Rough figures, taken from calculations and perturbed at random.

With the approximate r²SCAN+rVV10 with HSE06 band edges functional, the ΦBp for a film of HfSiS(001) [P4/nmm] on ZnAs(100) [Pbca] (remark: this method failed a lab check: a barrier's change between two metals on one substrate) works out to about 0.21 eV.
Within the approximate r²SCAN with HSE06 band edges approximation, the ΦBp for the GaP(001)/NbRh interface (remark: this method failed its lab check) takes the value 0.7 eV.
In this work, the band offset shift (In₀.₅Ga₀.₅As − InP) for Ga- or In-site Al at the In₀.₅Ga₀.₅As-on-InP(001) interface (1.43×10¹⁴ per cm²) at the approximate HSE06 hybrid DFT level is about 0.01 eV.
The approximate HSE06 hybrid DFT number for the transition level ε(0/2−) measured from the VBM of an Oᵢ-Oᵢ pair in monoclinic ZrO₂ (P2₁/c, monoclinic) (remark: O_i–O_i(0) is lower with its parts further apart) is about 2.44 eV.
The E_bind (EF at the VBM, positive if bound) for a Mg_{Si}-As_{Si} pair in 4H-SiC, according to approximate HSE06 hybrid DFT, is -0.24 eV.
For the boron impurity occupying silicon site 5 in plane 2, surrounded by 4 Si, at an amorphous Ti₀.₅₀Si₀.₅₀ contact on silicon (wide sample 6), the approximate HSE06 (Ansatz, unrelaxed) electron SBH shift is about 0.2 eV.
In this work, the E_bind (neutral pair from neutral constituents, positive if bound) for a vacancy of Si next to interstitial O in 4H-SiC (P63mc) (remark: v_Si–O_i(0) can rearrange into a lower defect; v_Si–O_i can rearrange into a lower defect; v_Si can rearrange into a lower defect) at the approximate HSE06 hybrid DFT level is 3.8 eV.
The approximate r²SCAN+rVV10 prediction for the ideal work of separation of C2/m Pt3Si(10-1) on Fm-3m Co2FeAl(110) is about 3.80 J/m2.
Entry for Ge migration by the vacancy mechanism in Au (Fm-3m, fcc, on Au's site, paired with a vacancy of Au): approximate r2SCAN meta-GGA vacancy formation energy (Evf) = 0.03 eV.
For vacancy-mediated Ti diffusion on the Rh sublattice in fcc Rh, the approximate r2SCAN meta-GGA activation energy for diffusion is about 3.53 eV.
Result for Cl in an interfacial interstitial site of the Ge-on-Si(110) heterostructure (1.59×10¹⁴ per cm²) (remark: another sort of site lies lower), approximate HSE06 hybrid DFT level, E_seg (from bulk Si): about -0.1 eV.
